Estimates for ideal, clean interfaces

P42/mnm GeO2(110) on F-43m BeTe(110) was studied in ML-r²SCAN+rVV10, where its work of separation equals 0.56 J/m².

Within ML-r²SCAN+rVV10, a film of Ag (001) on Y<sub>2</sub>Si<sub>2</sub>O<sub>7</sub> (110) (remark: this method failed a lab check: a work of adhesion's change between two substrates) is found to have a work of separation of 0.74 J/m².

Within ML-r²SCAN+rVV10, the Co<sub>2</sub>MnSi (111) [Fm-3m]/Pt<sub>6</sub>Si<sub>5</sub> (001) [P2<sub>1</sub>/m] interface is found to have a work of separation of 4.3 J/m².

Within ML-r²SCAN+rVV10, I4/mcm Hf2Si(211) on P4mm PbTiO3(100) (remark: this method failed a lab check: work of separation) is found to have a work of separation of 2.19 J/m².